Estimates, from a fitted model

# ML-estimated static dielectric constant; ML-estimated modulus of compression [GPa]; ML-estimated Debye characteristic temperature [K]; ML-estimated room-temperature thermal conductivity [W/(m K)]
SmBrS 12, 32.8, 196, 1.28
Sr2PrNbO6 (C2/m) 34, 132, 406, 1.73
BaI1.94Cl0.06 9, 20.9, 142, 0.73
TmTiNbO₆ 25, 159, 481, 2.15
NaBiMoWO₈ 26, 76, 289, 1.43
MgGeO₂ 9, 74, 445, 5.8
SrNdGaO₄ 19, 139, 460, 2.82
Sr₂NiGe₂O₇ 9, 94, 398, 2.51